# Values estimated by a neural network for known or invented materials (not simulated directly)

With ML-r2SCAN+rVV10, without spin-orbit coupling, averaged at 300 K, over all directions, we obtain for Ca5GeSb2 (space group Pnma) an avg. m_h* of 0.64 m_0.